Estimates, from a fitted model

For each compound: ML-estimated lattice parameter [Angstrom]; ML-estimated heat conductivity [W/(m K)]; ML-estimated Debye temperature Θ_D [kelvins]
Ga0.06Pt0.94In [P63/mmc] 5.609, 29.9, 237
Sb6CCl18 [P-62c] 11.61, 0.51, 149
K3SnBr5 [P41] 9.45, 0.51, 142
TbMn3Fe3Sn6 [P6/mmm] 6.32, 6.4, 317
Li3Al2Ge3 [P42/nnm] 6.013, 6.0, 428
Mn0.3Fe0.7Ru2Sn [Fm-3m] 6.93, 14.8, 337
H1.94Zn0.06 [P63/mmc] 5.811, 2.47, 156
GdCoPO [P4/nmm] 3.840, 8.4, 362
Zr5CoS3 [P63/mcm] 8.67, 5.3, 359
Al0.498Co0.0099Mn0.4841Ni1.008 [Pm-3m] 5.167, 41.7, 383
Gd0.25Y0.75PtMg [P-62m] 7.86, 14.1, 216
Ni1.86Zn0.14Mo3O8 [P63mc] 5.652, 5.2, 437
Al0.8Zr0.2Ru [Pm-3m] 3.827, 42.5, 455
NiAg [P63/mmc] 2.905, 73, 291
CuLi2Pb2Br3O2 [I41/acd] 8.53, 0.60, 175
Eu2PbAu2 [P4/mbm] 8.11, 15.5, 150
Zr4RuMg [F-43m] 9.63, 5.3, 273
SrZr4CrO10 [P4/ncc] 6.83, 2.19, 497
Co4GaI [P6/mmm] 4.554, 10.0, 263
La0.2Nd0.8 [P63/mmc] 4.179, 10.0, 155
DyNi2Ge2 [I4/mmm] 4.023, 21.5, 323
Ti2Al18Pt3 [Fd-3m] 9.48, 12.6, 411
ScFe3C3 [P63mc] 5.311, 9.5, 543
Ag3DySb2 [P-3m1] 4.699, 10.5, 190